Approximate values from a learned model for possibly hypothetical materials (not first-principles results)

HfCo/Ga<sub>2</sub>AsSb (110) Schottky contact / ML-r²SCAN / interfacial energy 0.63 J m-2
W<sub>2</sub>MoBe [#225] / ML-r²SCAN / formation enthalpy 0.21 eV atom⁻¹
C<sub>10</sub>Mn<sub>6</sub>N [#162] / ML-r²SCAN / estimated VBM–CBM gap 0.00 eV
MgTl [Cmcm] / ML-r²SCAN / plasma frequency ω<sub>p</sub> 7.34 eV
ZrNb gate on Al<sub>2</sub>O<sub>3</sub>, interfacial oxygen 4.5 nm⁻² / ML-r²SCAN (remark: a learned potential made the glass) / work of separation W<sub>sep</sub> without relaxation 2.79 J m-2
CrY<sub>2</sub> [#191] / ML-r2SCAN, quasi-harmonic to first order / r²SCAN orientation-averaged coefficient of linear thermal expansion at room temperature 11.1 ppm/K
Bi<sub>17</sub>Mo<sub>3</sub>O<sub>34</sub> [#1] / ML-r2SCAN+U, with HSE06's ε∞ / total (electronic + ionic) dielectric constant 30.7
Ca<sub>2</sub>SnO<sub>4</sub> (calcium orthostannate) [#139] / ML-r2SCAN, without spin-orbit coupling, over all directions / electron band mass 0.39 m₀
Li<sub>2</sub>UO<sub>4</sub> (lithium uranate) [#62] / ML-r2SCAN and r2SCAN+rVV10 / total (electronic + ionic) dielectric constant 14.4
MgLa/ZnS (001) Schottky contact / ML-r²SCAN / interfacial energy -2.97 J m-2
AgNbO3 [Pm-3m] / ML-r²SCAN / high-frequency relative permittivity 6.90
AgVP<sub>2</sub>S<sub>6</sub> [#13], (100) slab / ML-r2SCAN+rVV10 / surface formation energy 0.23 J m-2
BaTeF<sub>7</sub> [#14] / ML-r²SCAN / hole mass 15.8 m₀
Sr<sub>2</sub>MnO<sub>3</sub> [#31] / ML-HSE06 / high-frequency relative permittivity 3.72
MnGeO<sub>4</sub> [#65] / ML-HSE06 / estimated VBM–CBM gap 2.22 eV
FeRu<sub>4</sub>Ir<sub>3</sub> [#31] / ML-r²SCAN / plasma frequency ω<sub>p</sub> 3.59 eV
Pt<sub>9</sub>AuGa<sub>2</sub> [#123] / ML-r²SCAN / formation enthalpy -0.28 eV atom⁻¹
Nb<sub>0.7</sub>Ba<sub>0.3</sub>O<sub>2.05</sub> deposited on SiGe<sub>3</sub> / ML-r2SCAN with hybrid band edges (remark: a learned potential made the glass; this method failed a lab check) / conduction band offset of Nb<sub>0.7</sub>Ba<sub>0.3</sub>O<sub>2.05</sub> with respect to SiGe<sub>3</sub> 1.29 eV
LiB<sub>6</sub>C [#64], (100) slab, from the bulk band edges / ML-r²SCAN / ionisation energy 5.11 eV
Na<sub>2</sub>Sc<sub>4</sub>Ga<sub>2</sub>B<sub>4</sub>O<sub>5</sub> [#216] / ML-r²SCAN / modulus of elasticity in shear 91 GPa
cubic AlAs (110)/trigonal CaCd<sub>2</sub>Sb<sub>2</sub> (10-11) heterojunction / ML-r2SCAN+rVV10 with HSE06 band edges / valence band offset of AlAs with respect to CaCd<sub>2</sub>Sb<sub>2</sub> -1.13 eV
Pd<sub>6</sub>BeSb<sub>2</sub> [#189], (11-21) slab / ML-RPBE / O adsorption energy (RPBE) 0.49 eV
ThCu<sub>6</sub>Ga<sub>6</sub> [#71], (121) slab / ML-RPBE / O adsorption energy (RPBE) -1.07 eV
K3GeTe3 [C2/m], neutral Te vacancy, Te-rich / ML-r²SCAN / formation energy E<sub>f</sub> 1.44 eV
zinc-blende ZnTe (110)/rhombohedral MgAl<sub>2</sub>Se<sub>4</sub> (0001) heterojunction / ML-r2SCAN+rVV10 with HSE06 band edges / valence band offset of ZnTe with respect to MgAl<sub>2</sub>Se<sub>4</sub> -0.07 eV
Au (111) coating on rock salt-type NbN (110) / ML-r2SCAN+rVV10 (remark: this method failed a lab check) / work of separation W<sub>sep</sub> 2.49 J m-2
Ti<sub>12</sub>Nb<sub>5</sub>Zn<sub>6</sub>N<sub>13</sub> [#111] / ML-r²SCAN / estimated VBM–CBM gap 0.00 eV
Sr<sub>12</sub>Sn<sub>3</sub>I<sub>4</sub>Br<sub>8</sub> [#7] / ML-r2SCAN+rVV10 / hole mass 0.60 m₀
Rb<sub>3</sub>KCu<sub>2</sub>P<sub>2</sub> [#6], H in an interstitial position (H<sub>i</sub>) / an ML model of the study of a defect (r2SCAN+rVV10, against HSE06's band edges) (remark: further charges may be stable) / formation energy of the defect with the Fermi level at mid-gap, under growth conditions that favour it 1.13 eV
MnSbTe [P213], neutral Sb vacancy, Sb-rich / ML-r2SCAN+rVV10 / formation energy E<sub>f</sub> 1.38 eV
bcc Nb (110) on top of rhombohedral AgInO<sub>2</sub> (01-12) / ML-r2SCAN+rVV10 with HSE06 band edges (remark: this method failed a lab check) / φ<sub>Bn</sub> -0.24 eV
MgCoZrO<sub>4</sub> [#74] / ML-r2SCAN+U and HSE06 / total (electronic + ionic) dielectric constant 15.5